an ML model of an independent-particle absorption spectrum (r2SCAN, shifted to HSE06's gap) predicts that TaOI$_2$Br (space group Cm) has an index of refraction at 589 nm of 2.79.